Neither calculated nor measured, every value below is a machine-learned model's estimate of what the named method would find. Some random noise has been added.

We consider Sn(100) in contact with MoO2(010) across an interface containing C at 5.6 atoms per nm² (remark: this method has passed no lab check, and failed one on pairs that react), for which the ML-r2SCAN+rVV10 separation energy per unit area (after relaxation, impurity kept on the side that minimizes the energy) is 0.85 J/m^2.
The ML-r2SCAN+rVV10 prediction for the relaxed work of separation (cost per unit area of detaching the film, with the impurity on the more favourable face) of β-gallia-type Ga2O3(100) covered first with an amount of Ti equivalent to 0.44 ML and then with Rh(001) (remark: this method failed a lab check: a work of adhesion's change between two substrates) is 2.5 J/m^2.
Density functional theory with ML-r2SCAN puts the work of separation (relaxed separated slabs minus the joined interface, per unit area, with the impurity on its preferred side) for Rh(111) bonded to OsO2(101) with 11.3 atoms/nm² of N in between (remark: not checked against measurements) at 0.6 J/m^2.
What does ML-r2SCAN give for the relaxed film-substrate work of separation of Co(0001) on β-gallia-type Ga2O3(100) with an amount of S equivalent to 0.70 ML trapped beneath the film (remark: not checked against measurements)? 0.1 J/m^2.
Checked the ML-r2SCAN+rVV10 relaxed separation work for Ti-terminated TiB2(0001) coated with Pd(111), with an amount of S equivalent to 0.44 ML at the boundary (remark: this method has passed no lab check, and failed one on pairs that react) and got 1.6 J/m^2.
Our ML-r2SCAN+rVV10 estimate of the relaxed work of adhesion for Au(111) on KCl(001) with a sheet density of 8.6e14 Cl atoms per cm² trapped beneath the film (remark: this method failed a lab check: a work of adhesion's change between two substrates) is 0.4 J/m^2.
Modelling the Ta(110)/AlF3(11-20) junction incorporating S at 1.00 monolayer coverage (remark: this method failed a lab check: a work of adhesion's change between two substrates) with ML-r2SCAN+rVV10, one finds that the impurity-modified work of separation is about 0.32 J/m^2.
If ML-r2SCAN is used for the Ru(0001)/LiTaO3(10-10) stack with 1.3e15 atoms/cm² of C between the layers (remark: not checked against measurements), the resulting relaxed work of adhesion is 0.86 J/m^2.
With exchange and correlation described by ML-r2SCAN, the work of separation (relaxed separated slabs minus the joined interface, per unit area, with the impurity on its preferred side) for the Cr(110)/Ta2C(01-12) interface after the addition of a sheet density of 7.4e14 F atoms per cm² (remark: not checked against measurements) is 1.63 J/m^2.
The interfacial work of separation (both surfaces relaxed, impurity retained by the one that binds it more strongly) obtained with ML-r2SCAN for an overlayer of Au(001) on rutile-type SiO2(110) with an amount of S equivalent to 0.42 ML at the buried interface (remark: not checked against measurements) is 0.11 J/m^2.
Within the ML-r2SCAN approximation, the relaxed adhesion energy (work per area to split the interface, minimized over which surface keeps the impurity) for Ir(111) on ZnTiO3(0001) with an amount of S equivalent to 1/2 ML between them (remark: not checked against measurements) takes the value about 0.2 J/m^2.
For Co(0001) on PdCoO2(01-12) with N at 0.69 monolayer coverage where the two meet (remark: this method has passed no lab check, and failed one on pairs that react), the separation energy per unit area (after relaxation, impurity kept on the side that minimizes the energy) at the ML-r2SCAN+rVV10 level of theory is 1.9 J/m^2.
